Surrogate-model predictions

{"compound": "Nb4N5(001) deposited on cesium hexachloroplatinate (100)", "method": "ML-predicted r2SCAN+rVV10", "remark": "this method failed a lab check: work of separation", "interfacial work of separation [J m-2]": 0.5}
{"compound": "YAg(100) deposited on distrontium silicide (001)", "method": "ML-predicted r2SCAN+rVV10", "remark": "this method failed a lab check: work of separation", "interfacial work of separation [J m-2]": 1.3}
{"compound": "germanium(111) deposited on red lead (110)", "method": "ML-predicted r2SCAN+rVV10", "interfacial work of separation [J m-2]": 1}
{"compound": "LiZn(111) deposited on zirconium digermanide (021)", "method": "ML-predicted r2SCAN+rVV10", "interfacial work of separation [J m-2]": 1.6}
{"compound": "LaZn5(0001) deposited on disilicon dinitride oxide (100)", "method": "ML-predicted r2SCAN+rVV10", "remark": "this method failed a lab check: work of separation", "interfacial work of separation [J m-2]": 2.7}
{"compound": "scandium monosilicide (001) deposited on aluminum nitride (10-10)", "method": "ML-predicted r2SCAN+rVV10", "remark": "this method failed a lab check: work of separation", "interfacial work of separation [J m-2]": 2.6}
{"compound": "Ta3Al2C(110) deposited on tantalum tetratelluride (100)", "method": "ML-predicted r2SCAN+rVV10", "interfacial work of separation [J m-2]": 1.6}
{"compound": "NdMg2(110) deposited on silver phosphate (110)", "method": "ML-predicted r2SCAN+rVV10", "remark": "this method failed a lab check: work of separation", "interfacial work of separation [J m-2]": 3.3}
{"compound": "Cmcm TaB(001) on P63/mmc Os(10-10)", "method": "ML-predicted r2SCAN+rVV10", "interfacial work of separation [J m-2]": 6.8}
{"compound": "I41/amd BaCu2O2(001) on Fm-3m NaBr(100)", "method": "ML-predicted r2SCAN+rVV10", "interfacial work of separation [J m-2]": 0.7}
{"compound": "copper monotelluride (001) deposited on neodymium monotelluride (100)", "method": "ML-predicted r2SCAN+rVV10", "interfacial work of separation [J m-2]": 0.8}
{"compound": "Pt2Ge3(201) deposited on rubidium hexachloroplatinate (100)", "method": "ML-predicted r2SCAN+rVV10", "remark": "this method failed a lab check: work of separation", "interfacial work of separation [J m-2]": 0.3}